At the ML-DFT-r2SCAN level, tetragonal Bi3O2SeSCl in I4mm shows a ΔEf of -0.98 eV atom⁻¹.
According to ML-r²SCAN+rVV10, Rb2Sb4O7 in P21/c has an effective mass of a hole (m*h) of 2.63 m₀.
According to ML-DFT-r2SCAN, a (100) slab of triclinic Y-Sc-In-Au compound Y9Sc3In4Au4 in P-1 has a surface energy of 1.15 J/m^2.
According to ML-DFT-r2SCAN, a dilute Mn solute in Al in Fm-3m has a solution energy relative to the elemental solute of -0.61 eV.
At the ML-DFT-r2SCAN level, a (100) slab of orthorhombic Sc-Tc-Pt compound Sc6TcPt5 in Cmmm shows a surface energy of 1.56 J/m^2.
At the ML-DFT-r2SCAN level, Hf2Zr2Co2In5 in Pbam shows a predicted energy gap of 0.00 eV.
At the ML-DFT-r2SCAN level, tetragonal Cu2HgO4 (copper mercury oxide) in P42/mmc shows a ΔEf of -0.41 eV atom⁻¹.
According to ML-r²SCAN+rVV10 on a learned potential's paths, As diffusing interstitially in monoclinic Al6Fe4Sn9Ge6As30 in Cm (path: the easiest) has a migration barrier of 0.61 eV.
According to ML-HSE06+D3, Mg7Ga8SnTe12S8 in Pc has a ΔEf of -0.81 eV atom⁻¹.
According to ML-DFT-PBEsol, a (0001) slab of rhombohedral Hf3N4 (hafnium nitride) in R-3m has an ionisation energy of 6.00 eV.
According to ML-r²SCAN+rVV10, glassy Sn-Al-Zr-Si-O-N (cation ratio Sn:Al:Zr:Si = 62:20:13:5, N/(N+O) = 0.21) (remark: a learned potential made the glass) has a density ρ of 5.76 g/cm^3.
At the ML-r²SCAN+rVV10 with HSE06 band edges level, the LiCl(001)/Ni(111) interface shows an n-type Schottky barrier of 3.82 eV.
According to ML-r²SCAN+rVV10 with HSE06 band edges, P-3m1 Ti2O(0001) on R3m RbIO3(11-20) (remark: this method failed a lab check) has an n-type Schottky barrier of 1.42 eV.
According to ML-r²SCAN+rVV10, the Ti-terminated Ti2SC(0001)/Rh(111) interface (remark: this method failed a lab check) has a work of separation (WoS) of 5.78 J/m^2.
According to ML-r²SCAN with HSE06 band edges, Cl substituting for O (Cl_O) in baryte (BaSO4) (in the growth environment that most promotes this defect) (remark: further charges may be stable) has a defect formation energy with EF halfway between the VBM and CBM of 2.00 eV.
At the ML-r²SCAN+D4 level, Sc4SiS2 in Cmmm shows a predicted energy gap of 0.00 eV.
At the ML-DFT-r2SCAN level, glassy Zr–Ta–Si–N (26 at.% Zr, 11 at.% Ta, 3 at.% Si and 60 at.% N) (remark: a learned potential made the glass) shows a ΔEf of -1.63 eV atom⁻¹.
At the ML-r²SCAN+rVV10 with HSE06 band edges level, a rock-salt NbN(100) contact to trigonal Mg4Ta2O9(0001) (remark: this method failed a lab check) shows an n-type Schottky barrier of 1.51 eV.
At the ML-r²SCAN+rVV10 with HSE06 band edges level, I4/mmm In(101) on F-43m InP(110) (remark: this method failed a lab check) shows an n-type Schottky barrier of 0.46 eV.
At the ML-r²SCAN+rVV10 level, the Bi2O3(−101)/CuZn(110) interface (remark: this method failed a lab check) shows a work of separation (WoS) of 0.71 J/m^2.
According to ML-DFT-r2SCAN, a film of MgRh on Si(111), with Be segregated at the interface has a specific interface energy γi of -0.67 J/m^2.
At the ML-r²SCAN+U level, a (310) slab of cubic LuCu3Fe4O12 (lutetium copper iron oxide) in Im-3 (from the bulk band edges) shows an ionisation energy of 6.58 eV.
According to ML-DFT-PBEsol, a (110) slab of cubic MgAuAs (magnesium gold arsenide) in F-43m has a vacuum work function of 4.18 eV.
At the ML-r²SCAN+rVV10 with HSE06 band edges level, the monoclinic NiPS3(001)/B1 KF(100) heterojunction shows a valence band offset ΔEv (positive if lower in the substrate) of 1.17 eV.
At the ML-DFT-r2SCAN level, triclinic Sc-Co-Al compound ScCoAl in P-1 shows an intrinsic resistivity at 300 K of 75 μΩ·cm.
According to ML-DFT-r2SCAN, orthorhombic Ca-Sn compound Ca2Sn in Pnma (300 K) has a lattice thermal conductivity without isotope scattering of 1.55 W/(m·K).
At the ML-DFT-r2SCAN level, monoclinic LaNdRhIrO6 in P21 (remark: without LO-TO splitting) shows an ω_max(Γ) of 639 cm⁻¹.
At the ML-RPBE level, a (110) slab of orthorhombic TiNb2C (titanium niobium carbide) in Cmmm shows an Ead of H using RPBE of -1.01 eV.
According to ML-DFT-r2SCAN, monoclinic LiGa(SO4)2 in C2/m has an ε(0) of 8.2.
At the ML-DFT-r2SCAN level, rhombohedral Ho-Mn-Fe compound HoMnFe2 in R-3m shows a plasma energy ħω_p (r2SCAN) of 2.46 eV.
According to ML-DFT-r2SCAN, Co3Ru on amorphous ZrO2 (remark: a learned potential made the glass) has an unrelaxed W_sep of 2.03 J/m^2.
According to ML-r²SCAN+rVV10 with HSE06 band edges, a cubic CoSi(100) contact to trigonal HfS2(0001) (remark: this method failed a lab check) has an n-type Schottky barrier of 0.27 eV.